Surrogate-model predictions for materials that may not exist (not calculations)

With ML-r2SCAN+rVV10, we obtain for KInBi (#129) an energy of cohesion of 2.4 eV/atom.
Calculations on Ra4SnAs (#123) with ML-DFT (r2SCAN) yield an energy of cohesion of 2.8 eV/atom.
With ML-DFT (r2SCAN), we obtain for FeB4N5H (#14) an energy of cohesion of 6.0 eV/atom.
Calculations on Se4CPd2 (#139) with ML-DFT (r2SCAN) yield an energy of cohesion of 3.7 eV/atom.